Estimates from a network trained on simulations for materials that may not exist (not calculations).

Crystal & Space group & Case & Functional & Remark & Result \\
\hline
tetragonal Ti$_3$Si & No. 86 & (211) slab & ML-r2SCAN+rVV10 & - & vacuum work function 3.93 eV \\
Ra11Zr6O3 & I4/mcm & - & ML-r2SCAN & - & B$_0$ 20.3 GPa \\
trigonal Tl$_3$Mg$_2$CdF$_9$ & No. 164 & V$_{\mathrm{F}}$ migration, ion charge: 1, path: the easiest & ML-HSE06 on a learned potential's paths & - & diffusion energy barrier 0.17 eV \\
Ca$_3$SnO (110)/KrF$_2$ (112) & - & - & ML-r2SCAN+rVV10 & this method failed a lab check & ideal work of separation 4.46 J m⁻² \\
amorphous SiO$_2$–CoPb interface & - & - & ML-r2SCAN & a learned potential made the glass; this method failed a lab check & eWF 3.96 eV \\
MoPd on amorphous Al2O3 & - & - & ML-r2SCAN & a learned potential made the glass & unrelaxed W$_{ad}$ 1.30 J m⁻² \\
trigonal CoSc$_2$HfSe$_6$ & No. 162 & - & ML-r2SCAN+rVV10 & - & heat of formation -1.45 eV per atom \\
Ga24SnSi5O48 & P2/m & - & ML-HSE06 & - & ε$_{inf}$ 3.26 \\
Sr2RhTaO6 & I4/m & V on Ta's site & ML-r2SCAN with HSE06 band edges & further charges may be stable & (0/-) CTL above the VBM 1.89 eV \\
tetragonal Pd$_3$Ta & No. 140 & neutral Pd-site vacancy, Pd-rich & ML-r2SCAN & - & ΔE$_f$ 2.03 eV \\
tetragonal PuTiRu$_2$C$_4$ & No. 129 & - & ML-r2SCAN, quasi-harmonic to first order & - & mean linear thermal expansion coefficient at 300 K from r2SCAN 6.7 ×10⁻⁶ K⁻¹ \\
Ta$_2$C (01-11) contact on Ba$_3$W$_2$O$_9$ (01-12) & - & - & ML-r2SCAN+rVV10 with HSE06 band edges & this method failed a lab check & barrier height Φ$_{Bn}$ 0.85 eV \\
hexagonal BaAl(BO$_3$)F$_2$ & No. 190 & Mg replacing Al & ML-HSE06 & further charges may be stable & (0/-) CTL above the VBM 1.12 eV \\
Ho2SiO4S & Pbcm & - & ML-r2SCAN & - & modulus of rigidity 73 GPa \\
cubic Co$_2$MnAs & No. 216 & - & ML-r2SCAN & - & α$_V$/3 at 300 K 11.9 ×10⁻⁶ K⁻¹ \\
RhGaMoO6 & P42nm & - & ML-r2SCAN+U & - & heat of formation -1.71 eV per atom \\